Estimates for ideal, clean interfaces

formula  theory  work of separation [J/m²]
Pm-3m TiRe(110) on Im-3m Cs(111)  ML-r2SCAN+rVV10  1.06